Values estimated by a neural network for possibly hypothetical materials (not simulated directly):

ML-RPBE gives a (111)-oriented Mg₂CoH₄ surface in Fd-3m, No. 227 an adsorption energy of H by RPBE of -0.1 eV. an ML model of the study of adsorption in HSE06+D4 (starting from r2SCAN's structures) gives the (101) surface of CoC4 in Fmmm an adsorption energy of H by HSE06+D4 of -0.4 eV.